Estimates, from a fitted model

Columns: ML-estimated transverse sound velocity [km/s]; ML-estimated volume per atom [Å³]
CrH4CdO6: 2.06, 10.9
BaMg3AgSb3: 2.33, 28
Ge3.1Co4Sb8.9: 2.63, 21
K8Zn14.19Cu3.81Sb28: 1.91, 29
LuNi0.93Co0.07Sb: 2.58, 19.9
Gd1.6La0.4C2.566: 2.73, 16.4
CsV(GeO3)3: 2.96, 15.2
cubic Pb3Cr2(TeO4)3 (No. 230): 2.11, 15.1